Surrogate-model predictions

surrogate r2SCAN+rVV10 run on Hf₅Si₃(0001) on Zr₅Si₃(0001) finished: work of separation = 4.6 J/m^2
surrogate r2SCAN+rVV10 run on Fd-3m Gd2Ti2O7(100) on I4/mmm Sr4As2O(001) finished: work of separation = 1.15 J/m^2